{"formula": "C₉H₁₈FAsO₂", "sg": "P2₁", "xc": "ML-r²SCAN+rVV10", "E_coh [eV per atom]": 4.22}
{"formula": "LaSbO₄ (lanthanum orthoantimonate)", "sg": "Pnna", "xc": "ML-r²SCAN", "E_coh [eV per atom]": 5.54}
{"formula": "W3Ge2", "sg": "C2/m", "xc": "ML-r²SCAN", "E_coh [eV per atom]": 6.17}
{"formula": "CaZn₂GaGe (calcium zinc gallium germanide)", "sg": "P4/mmm", "xc": "ML-r²SCAN", "E_coh [eV per atom]": 2.65}
{"formula": "Pd-Cu-Mg compound Pd₄Cu₇Mg", "sg": "P-3m1", "xc": "ML-r²SCAN", "E_coh [eV per atom]": 3.95}
{"formula": "Rb₂Np₂O₇ (rubidium neptunium oxide)", "sg": "Imma", "xc": "ML-r²SCAN", "E_coh [eV per atom]": 5.61}
{"formula": "La-Pd-In compound LaPd₃In", "sg": "F222", "xc": "ML-r²SCAN+rVV10", "E_coh [eV per atom]": 4.75}
{"formula": "FeSc₃O₆ (iron scandium oxide)", "sg": "Ia-3", "xc": "ML-r²SCAN", "E_coh [eV per atom]": 6.70}
{"formula": "Sr₈In₂₃RuO₃₂ (strontium indium ruthenium oxide)", "sg": "I-4m2", "xc": "ML-r²SCAN", "E_coh [eV per atom]": 4.42}
{"formula": "Te₆Si₅", "sg": "C2/m", "xc": "ML-r²SCAN+rVV10", "E_coh [eV per atom]": 3.48}
{"formula": "BaCaO2", "sg": "R-3m", "xc": "ML-r²SCAN", "E_coh [eV per atom]": 5.33}
{"formula": "ordered YAg₂Ga₀.₅Al₁.₅", "sg": "P-4m2", "xc": "ML-r²SCAN", "E_coh [eV per atom]": 3.68}
{"formula": "In₄Ca₂SbAs₂", "sg": "P4/m", "xc": "ML-r²SCAN+rVV10", "E_coh [eV per atom]": 3.29}
{"formula": "Ni₃AsBi₅", "sg": "P4/nmm", "xc": "ML-r²SCAN", "E_coh [eV per atom]": 3.14}
{"formula": "Cr₂Ta₄Ge₃N₃", "sg": "C2/c", "xc": "ML-r²SCAN", "E_coh [eV per atom]": 6.02}
{"formula": "NbFe2C2", "sg": "I-43m", "xc": "ML-r²SCAN+rVV10", "E_coh [eV per atom]": 6.33}
{"formula": "AgN₂H₃Ge", "sg": "Pbcm", "xc": "ML-r²SCAN+rVV10", "E_coh [eV per atom]": 3.58}
{"formula": "Pb₄NiCa₃O₁₂ (lead nickel calcium oxide)", "sg": "Im-3m", "xc": "ML-r²SCAN", "E_coh [eV per atom]": 4.44}
{"formula": "Ru15Sc4In", "sg": "P4/mmm", "xc": "ML-r²SCAN", "E_coh [eV per atom]": 5.71}
{"formula": "Re₂Li₂N (rhenium lithium nitride)", "sg": "P-3m1", "xc": "ML-r²SCAN", "E_coh [eV per atom]": 5.03}
{"formula": "ordered Y₂Ta₂.₂₅Nb₀.₇₅Si₄", "sg": "I4cm", "xc": "ML-r²SCAN", "E_coh [eV per atom]": 6.27}
{"formula": "Cs₂FeMoSe₄ (cesium iron molybdenum selenide)", "sg": "Fddd", "xc": "ML-r²SCAN+rVV10", "E_coh [eV per atom]": 3.87}
{"formula": "Y₂MnGe (yttrium manganese germanide)", "sg": "P-42m", "xc": "ML-r²SCAN", "E_coh [eV per atom]": 4.33}
{"formula": "Ca3Mg5Nb6Co9", "sg": "P63/mmc", "xc": "ML-r²SCAN", "E_coh [eV per atom]": 4.13}
{"formula": "La-Mg-Tl compound LaMgTl", "sg": "P-62m", "xc": "ML-r²SCAN", "E_coh [eV per atom]": 3.09}
{"formula": "AsOF₃ (arsenic oxytrifluoride)", "sg": "Cmc2₁", "xc": "ML-r²SCAN+rVV10", "E_coh [eV per atom]": 3.65}
{"formula": "La3Al5Ga6Rh5", "sg": "P-1", "xc": "ML-r²SCAN", "E_coh [eV per atom]": 4.71}
{"formula": "Y-Co-Pd-Al compound Y₃Co₂PdAl₃", "sg": "P-62m", "xc": "ML-r²SCAN", "E_coh [eV per atom]": 4.59}
{"formula": "Ac₃₆WMo₅O₇₂ (actinium tungsten molybdenum oxide)", "sg": "P-1", "xc": "ML-r²SCAN", "E_coh [eV per atom]": 6.70}
{"formula": "Ce-Au-In compound CeAuIn₄", "sg": "Cmcm", "xc": "ML-r²SCAN", "E_coh [eV per atom]": 3.29}
{"formula": "LuLaOsB₂ (lutetium lanthanum osmium boride)", "sg": "P4/mbm", "xc": "ML-r²SCAN", "E_coh [eV per atom]": 6.31}
{"formula": "As₄Ni₂Ga₃", "sg": "C2/m", "xc": "ML-r²SCAN", "E_coh [eV per atom]": 3.51}